Predictions of a model fitted to DFT (not first-principles results).

Formula  Space group  System  Theory  Remark  Result
Ba4TiGa5C2  R3m  C and Ti on each other's sites, charge: 0  ML-DFT (r2SCAN)  -  swap energy ΔE_swap for two nearby atoms 3.77 eV
Hf₃HgRh  Pm-3m, No. 221  -  ML-r²SCAN+rVV10  -  formation energy -0.35 eV per atom
Ti4MnIn2Ga  Pmmm  -  ML-DFT (r2SCAN)  -  compression modulus 100 GPa
rutile RuO₂(110)/rhombohedral NaRhO₂(10-14)  -  -  ML-r²SCAN+rVV10 with HSE06 band edges  this method failed a lab check  electron barrier height 2.34 eV